Machine-learning estimates, not calculations

1. ZnTe (111)B/cubic CuI (111)A interface: ML-estimated r2SCAN+rVV10 work of separation 0.7 J/m²
2. Pm-3m NbIr3(100) on P-3m1 La2O2Se(01-11): ML-estimated r2SCAN+rVV10 (remark: this method failed a lab check: work of separation) work of separation 2.2 J/m²
3. C2/m TiO(20-1) on Fm-3m YSe(100): ML-estimated r2SCAN+rVV10 work of separation 0.9 J/m²
4. WSi$_{2}$ (001)/ZnSe$_{2}$ (100) interface: ML-estimated r2SCAN+rVV10 (remark: this method failed a lab check: work of separation) work of separation 1.4 J/m²
5. ScPd$_{3}$ (111)/Y$_{3}$Ge$_{4}$ (001) interface: ML-estimated r2SCAN+rVV10 work of separation 2.6 J/m²
6. Pm-3m YAg(110) on P6/mmm NbB2(11-20): ML-estimated r2SCAN+rVV10 work of separation 3.1 J/m²
7. Nb$_{3}$Pt (110)/CaCN$_{2}$ (01$\bar{1}$2) interface: ML-estimated r2SCAN+rVV10 (remark: this method failed a lab check: work of separation) work of separation 1.7 J/m²
8. SrSn$_{2}$As$_{2}$ (0001)/hexagonal ZnS (10$\bar{1}$0) [4H polytype] interface: ML-estimated r2SCAN+rVV10 (remark: this method failed a lab check: work of separation) work of separation 0.4 J/m²
9. Sr$_{2}$SnS$_{4}$ (100)/cubic CdSe (110) interface: ML-estimated r2SCAN+rVV10 work of separation 0.8 J/m²
10. SiO$_{2}$ (001) (I$\bar{4}$2d)/cubic ZnS (100) interface: ML-estimated r2SCAN+rVV10 work of separation 2 J/m²
11. β-Co (110)/MnIr (110) interface: ML-estimated r2SCAN+rVV10 work of separation 4.6 J/m²
12. Fm-3m Cu(111) on R-3m GeSb2Te4(0001): ML-estimated r2SCAN+rVV10 (remark: this method failed a lab check: work of separation) work of separation 1.1 J/m²
13. CuPd(110) on Pb-ended PbTiO3(100) (tetragonal perovskite structure): ML-estimated r2SCAN+rVV10 (remark: this method failed a lab check: a work of adhesion's change between two substrates) work of separation 1.1 J/m²
14. Tc (10$\bar{1}$0)/Bi$_{2}$O$_{3}$ (010) interface: ML-estimated r2SCAN+rVV10 (remark: this method failed a lab check: work of separation) work of separation 1.4 J/m²
15. NbSi$_{2}$ (10$\bar{1}$0)/Yb (111) interface: ML-estimated r2SCAN+rVV10 work of separation 2.6 J/m²
16. P4/mmm MnPt(101) on C2/m Sc2Si2O7(110): ML-estimated r2SCAN+rVV10 (remark: this method failed a lab check: work of separation) work of separation 0.9 J/m²
17. Pm-3m YbHg(110) on I41/amd TiO2(112): ML-estimated r2SCAN+rVV10 (remark: this method failed a lab check: work of separation) work of separation 1.6 J/m²
18. interface between RuAl (110) and Ti-terminated Ti$_{2}$SC (0001): ML-estimated r2SCAN+rVV10 (remark: this method has passed no lab check, and failed one on pairs that react) work of separation 4.8 J/m²
19. Ni$_{2}$Si (100)/Ta (100) interface: ML-estimated r2SCAN+rVV10 work of separation 4.9 J/m²
20. AuZn (110)/NaI (100) interface: ML-estimated r2SCAN+rVV10 (remark: this method failed a lab check: work of separation) work of separation 0.4 J/m²
21. Fm-3m TaC(100) on I-42m NiSi3P4(100): ML-estimated r2SCAN+rVV10 (remark: this method failed a lab check: work of separation) work of separation 1.1 J/m²
22. interface between Zn (0001) and Zr-terminated SrZrO$_{3}$ (010): ML-estimated r2SCAN+rVV10 (remark: this method failed a lab check: a work of adhesion's change between two substrates) work of separation 0.8 J/m²
23. interface between Cu (001) and Mo-terminated MoB$_{2}$ (0001): ML-estimated r2SCAN+rVV10 (remark: this method has passed no lab check, and failed one on pairs that react) work of separation 4.2 J/m²
24. Ru (10$\bar{1}$0)/Sr$_{3}$SnO (100) interface: ML-estimated r2SCAN+rVV10 work of separation 2.4 J/m²